Machine-learning estimates, not calculations

ML-r²SCAN+rVV10 gives Ga(010) on a TaC(001) (rock salt structure) substrate (remark: this method has passed no lab check, and failed one on pairs that react) a work of separation of 1.6 J/m². ML-r²SCAN+rVV10 gives Fd-3m ZrW2(110) deposited on C2/c Ta2O5(100) (remark: this method failed a lab check: work of separation) a work of separation of 2.7 J/m². ML-r²SCAN+rVV10 gives P-3m1 MgCl2(0001) deposited on Imma MgB7(001) a work of separation of 0.3 J/m². ML-r²SCAN+rVV10 gives I4/m Ti5Te4(110) on Cmc21 Gd3GaO6(110) (remark: this method failed a lab check: work of separation) a work of separation of 0.8 J/m². ML-r²SCAN+rVV10 gives P6_3/mmc Co(0001) deposited on Pnma Pt3Ge2(001) a work of separation of 2.7 J/m². ML-r²SCAN+rVV10 gives Pt(001) on a VN(001) (rock salt structure) substrate (remark: this method has passed no lab check, and failed one on pairs that react) a work of separation of 2.7 J/m². ML-r²SCAN+rVV10 predicts that P6/mmm YB2(10-11) deposited on Pm-3m HfIr3(110) has a work of separation of 4.4 J/m². ML-r²SCAN+rVV10 predicts that Fm-3m Ir(100) deposited on R-3c Ti2O3(11-20) has a work of separation of 3.1 J/m².